Estimates, from a fitted model

BCuS3Zn, ML-estimated Debye characteristic temperature: 379 K (RT)